Approximate values from a learned model for possibly hypothetical materials (not calculations)

formula & functional & remark & work of separation [J/m²] \\
\hline
Cr(110) on O-ended PdCoO2(0001) (delafossite structure) & ML-r2SCAN+rVV10 & this method failed a lab check & 4.3 \\
beryllium oxide (10$\bar{1}$0) (wurtzite type)–gallium(010) interface & ML-r2SCAN+rVV10 & this method failed a lab check & 0.4 \\